Learned estimates of DFT results for known or invented materials:

LaFeO4 [No. 15], neutral Fe vacancy, Fe-rich; ML-r2SCAN meta-GGA; E_form 6.94 eV
Zr2TiNbN [No. 123], neutral N vacancy, N-rich; ML-r2SCAN meta-GGA; E_form 4.37 eV
BaSr8As6 [No. 148], neutral As vacancy, As-rich; ML-r2SCAN+rVV10; E_form 3.75 eV
LiCaV3O9 [No. 2], neutral O vacancy, O-rich; ML-r2SCAN meta-GGA; E_form 3.42 eV